| Crystal | Space group | Functional | Interband part of Im ε(ω) at a photon energy of 1.25 eV |
|---|---|---|---|
| Mn₅In₂Fe₅Sb₂ | P4/mmm | ML-r2SCAN | 28.4 |
| MgNiNbCa | F4̄3m | ML-r2SCAN | 31.0 |
| GeCuCa₃ | P2₁ | ML-r2SCAN+rVV10 | 18.3 |
| Sr₄SbOAu | Cmcm | ML-r2SCAN+rVV10 | 6.7 |